Neural-network predictions for possibly hypothetical materials.

Q: What does ML-r2SCAN+rVV10 give for Se₆₈Zr₃₂ glass (remark: a learned potential made the glass)?
A: The density is 5.2 g/cm³.

Task: estimate the ML-r2SCAN+rVV10 result for B₂O₃-Al₂O₃-SiO₂-CaO glass (molar ratio 33.1:20.8:26.2:20) (remark: a learned potential made the glass).
Answer: density 2.4 g/cm³

Q: What does ML-r2SCAN+rVV10 give for MgO-Al₂O₃-HfO₂ glass (molar ratio 53.8:25:21.2) (remark: a learned potential made the glass)?
A: The density is 4.5 g/cm³.

Q: What does ML-r2SCAN+rVV10 give for amorphous P64Se24Si12 oxide (remark: a learned potential made the glass)?
A: The density is 3.0 g/cm³.

Q: What does ML-r2SCAN+rVV10 give for HfO₂-SiO₂-Nb₂O₅ glass (molar ratio 67.8:23:9.3) (remark: a learned potential made the glass)?
A: The density is 6.9 g/cm³.

Q: What does ML-r2SCAN+rVV10 give for S₆₁Ge₃₁Ag₈ glass (remark: a learned potential made the glass)?
A: The density is 3.4 g/cm³.

Q: What does ML-r2SCAN+rVV10 give for amorphous La68B32 oxide (remark: a learned potential made the glass)?
A: The density is 5.5 g/cm³.

Task: estimate the ML-r2SCAN+rVV10 result for Si₀.₅₂Al₀.₂₅Zr₀.₂₃O₀.₉₈N₀.₆ glass (remark: a learned potential made the glass).
Answer: density 3.5 g/cm³